ML estimates for known or invented materials (not simulated directly).

ML-r2SCAN+rVV10 run on Sr2Sc2Ti2Zn3O12 (space group Ima2) finished: elastic shear modulus = 64 GPa
ML-r2SCAN with HSE06 band edges run on Sr₆Pd₅O₁₅ (space group C2), N incorporated on the O sublattice (N_{O}) (remark: further charges may be stable) finished: transition level ε(0/1+) measured from the VBM = 0.27 eV
ML-r2SCAN+rVV10 run on Fe(110) on Al-ended Ti₂AlC(0001) (remark: this method failed a lab check) finished: work of separation = 3.87 J/m2
ML-hybrid DFT (HSE06) run on Pb6CaTi5O17 (space group P4mm) finished: estimated bandgap = 2.91 eV
ML-DFT (r2SCAN) run on MgNi/a-HfO₂ stack (remark: a learned potential made the glass; this method failed a lab check) finished: effective workfunction Φ_eff = 3.39 eV
ML-DFT (r2SCAN) run on La₂S₂(S₂) (space group P3̄m1), (101̄1) face finished: ionization potential (IP) = 5.48 eV
ML-HSE06 with spin–orbit coupling run on Hg₀.₁₈₇₅Cd₀.₈₁₂₅S₀.₇₅Te₀.₂₅/AlAsSb (Sb content 68.75%) interface on a (110) GaSb substrate (remark: this method failed a lab check) finished: valence band offset ΔE_v (positive if lower in AlAs₀.₃₁₂₅Sb₀.₆₈₇₅) = -0.86 eV
ML-r2SCAN+rVV10 run on Sb₂OTeS (space group C2/m) finished: elastic shear modulus = 17.6 GPa
ML-r2SCAN+U and HSE06 run on AgZnNiF6 (space group C2/c) finished: electronic dielectric constant = 2.89
ML-DFT (r2SCAN) run on GeSeS glass (atomic ratio Ge:Se:S = 15:70:15) (remark: a learned potential made the glass) finished: low-frequency dielectric constant = 7.20
ML-r2SCAN+rVV10 run on Zr–W–O glass (18.7 at.% Zr, 11 at.% W and 70.3 at.% O) (remark: a learned potential made the glass) finished: Young's modulus E = 83 GPa
ML-r2SCAN+rVV10 with HSE06 band edges run on Sn(100) on WO₃(010) finished: Schottky barrier to the conduction band = 0.01 eV
ML-r2SCAN+U run on (100) Fe₂SiAg₂SnO₈ surface (space group P2₁/c) finished: ionization potential (IP) = 5.96 eV
ML-DFT (r2SCAN) run on (010) MnGa₂Pd₃PtN₇ surface (space group Pmm2) finished: E_vac − E_F = 5.02 eV
ML-r2SCAN+rVV10 run on C16H14CuBrN2S3 (space group P-1) finished: effective mass of a hole (m*_h) = 14.1 m0
ML-DFT (r2SCAN) run on HfP₂O₇ (space group Pnnm) finished: CBM effective mass = 0.98 m0
ML-HSE06 with spin–orbit coupling run on AlGaP (Al content 87.5%)/In₀.₂₅Al₀.₃₇₅Ga₀.₃₇₅P interface on a (001) GaAs substrate (remark: this method failed a lab check) finished: conduction band offset ΔE_c (positive if lower in Al₀.₈₇₅Ga₀.₁₂₅P) = 0.34 eV
ML-GW (G0W0@HSE06) run on K₂USb₂S₆ (space group Pbcn) finished: estimated bandgap = 2.45 eV
ML-DFT (r2SCAN) run on BaWO4 (space group I41/a), (001) surface, from the bulk band edges finished: ionization potential (IP) = 7.38 eV
ML-r2SCAN+rVV10 with HSE06 band edges run on Bi₂Te₃ (space group R3̄m), Pb incorporated on the Bi sublattice (Pb_{Bi}), in the growth that favours it most (remark: further charges may be stable) finished: formation energy (E_F = E_g/2) = 0.05 eV
ML-r2SCAN+rVV10 run on Li₃Cr₂UTe₆ (space group C2/m) finished: elastic shear modulus = 23.9 GPa
ML-r2SCAN+rVV10 run on amorphous Ga22Hf32Te39Se7 (remark: a learned potential made the glass) finished: formation energy per atom = -0.56 eV/atom
ML-DFT (r2SCAN) run on Ru2MnSn (space group Cmcm), Ru and Sn on each other's sites, charge: 0 finished: swap energy ΔE_swap for two nearby atoms = 1.48 eV
ML-r2SCAN+rVV10 run on Hf₁₁Zr₂₂S₂₄O₁₂ (space group R3) finished: estimated bandgap = 0.00 eV